Estimated by a model fitted to DFT

We ran ML-HSE06 on the Sn-N pair (Sn_Ga–N_i) in beta-gallium(III) oxide (remark: shallow levels aren't counted) and found that its transition level above valence band (+1/0) is 2.21 eV.
We ran ML-estimated HSE06 on the Li-S pair (Li_Zn–S_Zn) in sphalerite (zinc sulphide) (remark: shallow levels aren't counted) and found that its transition level above valence band (0/-1) is 1.05 eV.
We ran estimated HSE06 on the C-W pair (C_N–W_Al) in wurtzite aluminum nitride (space group P6_3mc) and found that its binding energy (positive if they attract) (C_N(-1) + W_Al(-1) → C_N–W_Al(-2)) is -0.11 eV.
When the Mg-Fe pair (Mg_Hf–Fe_i) in baddeleyite-type hafnia is calculated with ML-estimated HSE06, the binding energy (positive if they attract) (Fermi level at the host's own trapped hole's level) is 0.1 eV.
We ran ML-predicted HSE06 on the Al-Cu pair (Al_Ge–Cu_Ge) in hexagonal germania (remark: shallow levels aren't counted) and found that its transition level above valence band (-3/-4) is 4.9 eV.
We ran estimated r²SCAN on Cr migration by the interstitial mechanism in ZrO2 (space group P42/nmc) (tetragonal, charge +2) and found that its migration barrier is 2.25 eV.
We ran surrogate HSE06 on C-vacancy-assisted migration of C-site As in 3C-silicon carbide (space group F-43m) (q=0) and found that its migration barrier is 4.88 eV.
We ran surrogate HSE06 on C on N's site next to Na on Si's site in beta-Si3N4 (space group P63/m) and found that its binding energy (positive if they attract) (C_N(-1) + Na_Si(-3) → C_N–Na_Si(-4)) is -2.25 eV.